ML estimates

* La2Pt6VSi (Pmmn): ML-r²SCAN formation energy -1.03 eV/atom